ML-r2SCAN meta-GGA predicts that the crystalline HfNbN2–hafnium silicate interface (remark: a learned potential made the glass; this method failed a lab check) has an effective work function of 4.8 eV.
ML-r2SCAN meta-GGA gives the Ir3Ta–silica interface (remark: a learned potential made the glass; this method failed a lab check) an effective work function of 4.6 eV.